compound  symmetry  case  method  conduction band minimum below the vacuum level [eV]
CaMg(ZrO$_{3}$)$_{2}$  R-3  (0001) face, from the bulk band edges  ML-HSE06  -0.3